(111) Sc3PN surface [Pm-3m] | ML-r2SCAN+rVV10 | work function 3.96 eV
YTa2Co9 [Amm2] | ML-r2SCAN meta-GGA | plasma frequency 2.31 eV
FeNi2O2 [I41/amd], H_{i} | ML-HSE06 hybrid DFT (remark: further charges may be stable) | transition level above valence band (0/-1) 1.47 eV
CeO2(111) (Fm-3m)/Sr2GeSe4(010) (Ama2) interface | ML-r2SCAN+rVV10 (remark: this method failed a lab check) | work of separation 0.61 J/m²
Ag [Fm-3m], dilute Nb solute | ML-r2SCAN meta-GGA | heat of solution from its element 1.84 eV
C19H13N [C2/c] | ML-r2SCAN meta-GGA | static dielectric constant 3.89
ZrIrGe [Pnma] | ML-r2SCAN+rVV10 | formation energy -1.01 eV per atom
Ir3Ge7(100) (Im-3m)/CoCr2O4(100) (Fd-3m) interface | ML-r2SCAN+rVV10 (remark: this method failed a lab check) | work of separation 1.90 J/m²